{"formula": "Sr2Tl2Sb3Se8", "sg": "P41, no. 76", "xc": "ML-r²SCAN+rVV10", "predicted band gap [eV]": 0.6}
{"formula": "ordered CaSe0.25S0.75", "sg": "Pm-3m, no. 221", "case": "at T = 300 K", "xc": "ML-r²SCAN", "isotopically pure lattice thermal conductivity [W/(m K)]": 13}
{"formula": "MnPd2Te2", "sg": "Ibam, no. 72", "xc": "ML-r²SCAN+rVV10", "bulk modulus [GPa]": 80}
{"formula": "BaLa2TiO6", "sg": "Pc, no. 7", "case": "neutral O vacancy (V_{O}), oxygen-rich environment", "xc": "ML-r²SCAN", "defect formation energy [eV]": 6.2}